Estimated by a model fitted to DFT

{"compound": "Ibam Ba2ZnSb2(010) on P42/nmc ZrO2(001)", "method": "ML-predicted r2SCAN+rVV10", "interfacial work of separation [J m⁻²]": 0.75}
{"compound": "rhombohedral Y2C(10-14)/cubic FeRh(100)", "method": "ML-predicted r2SCAN+rVV10", "interfacial work of separation [J m⁻²]": 2.84}
{"compound": "cubic InAs(110)/rhombohedral double perovskite Ba2BiSbO6(10-14)", "method": "ML-predicted r2SCAN+rVV10", "interfacial work of separation [J m⁻²]": 0.66}
{"compound": "cubic NbO(100)/bct In(110)", "method": "ML-predicted r2SCAN+rVV10", "interfacial work of separation [J m⁻²]": 2.32}
{"compound": "Pm-3m TmMg(100) on I4/mcm Nb5Si3(110)", "method": "ML-predicted r2SCAN+rVV10", "interfacial work of separation [J m⁻²]": 3.17}
{"compound": "P63/mcm Ti5Si3(10-11) on R-3m Cs2O(0001)", "method": "ML-predicted r2SCAN+rVV10", "remark": "this method failed a lab check: work of separation", "interfacial work of separation [J m⁻²]": 0.98}
{"compound": "P63/mmc La(0001) on P63/mmc PtSb(10-10)", "method": "ML-predicted r2SCAN+rVV10", "interfacial work of separation [J m⁻²]": 2.61}
{"compound": "body-centered cubic Li(110)/corundum-type Cr2O3(0001)", "method": "ML-predicted r2SCAN+rVV10", "remark": "this method failed a lab check: work of separation", "interfacial work of separation [J m⁻²]": 3.49}